1. Au6Ag6Ba (Immm): ML-DFT-r2SCAN Im ε_inter at ħω = 1.5 eV 17
2. La2AsRhIn4 (Amm2): ML-DFT-r2SCAN Im ε_inter at ħω = 1.5 eV 23
3. NiCd4Sb (Immm): ML-DFT-r2SCAN Im ε_inter at ħω = 1.5 eV 36
4. Au2CuCa8 (Immm): ML-DFT-r2SCAN Im ε_inter at ħω = 1.5 eV 14